Estimates for ideal, clean interfaces

Q: What does ML-estimated r²SCAN+rVV10 give for a ZnAl2O4(110) [Fd-3m]/BaSnO3(110) [Pm-3m] junction?
A: The interfacial work of separation is 3 J m-2.

Q: What does ML-estimated r²SCAN+rVV10 give for R32 Ni3S2(10-11) on P4mm PbTiO3(100) (remark: this method failed a lab check: work of separation)?
A: The interfacial work of separation is 1.2 J m-2.

Task: estimate the ML-estimated r²SCAN+rVV10 result for Pm-3m NbRh3(100) on Pnma CaTiO3(010) (remark: this method failed a lab check: work of separation).
Answer: interfacial work of separation 2.6 J m-2

Q: What does ML-estimated r²SCAN+rVV10 give for La(111)/HfO2(−111) (baddeleyite type) (remark: this method failed a lab check: a work of adhesion's change between two substrates)?
A: The interfacial work of separation is 1.6 J m-2.

Task: estimate the ML-estimated r²SCAN+rVV10 result for an AlF3(11-20) [R-3c]/RbTbSe2(10-11) [R-3m] junction.
Answer: interfacial work of separation 0.6 J m-2

Task: estimate the ML-estimated r²SCAN+rVV10 result for a Zr3O(0001) [R-3c]/SmRh(111) [Pm-3m] junction.
Answer: interfacial work of separation 3.6 J m-2

Task: estimate the ML-estimated r²SCAN+rVV10 result for a HfB2(10-11) [P6/mmm]/Li3Sb(110) [Fm-3m] junction (remark: this method failed a lab check: work of separation).
Answer: interfacial work of separation 1.9 J m-2

Task: estimate the ML-estimated r²SCAN+rVV10 result for an ErSb(100) [Fm-3m]/RuAl(111) [Pm-3m] junction.
Answer: interfacial work of separation 2.9 J m-2

Q: What does ML-estimated r²SCAN+rVV10 give for a Ta3N5(001) [Cmcm]/CuCl(110) [F-43m] junction?
A: The interfacial work of separation is 1.3 J m-2.

Q: What does ML-estimated r²SCAN+rVV10 give for Fm-3m TaN(100) on I41md TaP(001)?
A: The interfacial work of separation is 3.4 J m-2.

Q: What does ML-estimated r²SCAN+rVV10 give for a Ca(100) [Fm-3m]/MgPd(111) [Pm-3m] junction?
A: The interfacial work of separation is 2.5 J m-2.

Q: What does ML-estimated r²SCAN+rVV10 give for a ZrMo2(100) [Fd-3m]/BaHI(001) [P4/nmm] junction (remark: this method failed a lab check: work of separation)?
A: The interfacial work of separation is 0.8 J m-2.

Task: estimate the ML-estimated r²SCAN+rVV10 result for Pbcn AlTaO4(010) on F-43m ScPtSb(110).
Answer: interfacial work of separation 1.2 J m-2

Task: estimate the ML-estimated r²SCAN+rVV10 result for a Fe(111) [Im-3m]/Ta2Se(001) [P4/nmm] junction.
Answer: interfacial work of separation 1.6 J m-2

Task: estimate the ML-estimated r²SCAN+rVV10 result for Fm-3m InTe(110) on C2/m Ga2O3(100) (remark: this method failed a lab check: work of separation).
Answer: interfacial work of separation 0.4 J m-2

Task: estimate the ML-estimated r²SCAN+rVV10 result for P4/mmm NbIr(100) on I-4 ZnIn2Se4(100) (remark: this method failed a lab check: work of separation).
Answer: interfacial work of separation 2.1 J m-2

Q: What does ML-estimated r²SCAN+rVV10 give for a TiAl3(112) [I4/mmm]/NiS(10-11) [R3m] junction?
A: The interfacial work of separation is 2.6 J m-2.

Q: What does ML-estimated r²SCAN+rVV10 give for a W(110) [Im-3m]/NbGe2(10-10) [P6_222] junction?
A: The interfacial work of separation is 3.7 J m-2.

Task: estimate the ML-estimated r²SCAN+rVV10 result for a TmTl(110) [Pm-3m]/LaSF(001) [P4/nmm] junction (remark: this method failed a lab check: work of separation).
Answer: interfacial work of separation 1.3 J m-2

Task: estimate the ML-estimated r²SCAN+rVV10 result for a TiC(100) [Fm-3m]/Be(10-10) [P6_3/mmc] junction.
Answer: interfacial work of separation 2.6 J m-2

Task: estimate the ML-estimated r²SCAN+rVV10 result for a NbAs(101) [I4_1md]/Pt5Se4(001) [P2_1/c] junction.
Answer: interfacial work of separation 1.6 J m-2

Task: estimate the ML-estimated r²SCAN+rVV10 result for a MnPd(110) [P4/mmm]/ZrTe2(0001) [P-3m1] junction.
Answer: interfacial work of separation 1.1 J m-2

Task: estimate the ML-estimated r²SCAN+rVV10 result for a HfTe2(0001) [P-3m1]/KI(100) [Fm-3m] junction (remark: this method failed a lab check: work of separation).
Answer: interfacial work of separation 0.2 J m-2

Task: estimate the ML-estimated r²SCAN+rVV10 result for a TaO2(100) [P4_2/mnm]/Ti3AlC(100) [Pm-3m] junction.
Answer: interfacial work of separation 2.1 J m-2

Q: What does ML-estimated r²SCAN+rVV10 give for a Sr2Nb5O9(001) [P4/mmm]/TiO(20-1) [C2/m] junction?
A: The interfacial work of separation is 2.6 J m-2.

Q: What does ML-estimated r²SCAN+rVV10 give for Im-3m W(100) on Fm-3m LaP(100) (remark: this method failed a lab check: work of separation)?
A: The interfacial work of separation is 2.7 J m-2.

Q: What does ML-estimated r²SCAN+rVV10 give for a SrRuO3(010) [Pnma]/LuS(100) [Fm-3m] junction?
A: The interfacial work of separation is 4.3 J m-2.

Task: estimate the ML-estimated r²SCAN+rVV10 result for Pmmn CrSBr(001) on P-3m1 MgBe2N2(10-11).
Answer: interfacial work of separation 0.4 J m-2

Task: estimate the ML-estimated r²SCAN+rVV10 result for Au(001)/α-MoB-type WB(110) (remark: this method has passed no lab check, and failed one on pairs that react).
Answer: interfacial work of separation 2.6 J m-2

Task: estimate the ML-estimated r²SCAN+rVV10 result for a ScPt3(110) [Pm-3m]/CuS2(110) [Pa-3] junction.
Answer: interfacial work of separation 2.5 J m-2

Task: estimate the ML-estimated r²SCAN+rVV10 result for P6/mmm AlB2(0001) on Fm-3m K2Pt(111) (remark: this method failed a lab check: work of separation).
Answer: interfacial work of separation 0.8 J m-2

Q: What does ML-estimated r²SCAN+rVV10 give for a Mo2B(211) [I4/mcm]/Pa(110) [I4/mmm] junction?
A: The interfacial work of separation is 4.5 J m-2.